Learned estimates of DFT results (not calculations).

compound & symmetry & theory & result \\
\hline
KHf7Cr3Mo14O50 & C2 & ML-r²SCAN+U, with HSE06's ε∞ & static k value 16.7 \\
Ag2Au6Sb & C2/m & ML-DFT-r2SCAN & G-modulus 17.7 GPa \\